| formula | theory | shortest distance across [Å] |
|---|---|---|
| ZnF₂ (100)/WB₂ (0001) | ML-r2SCAN+rVV10 | 2.02 |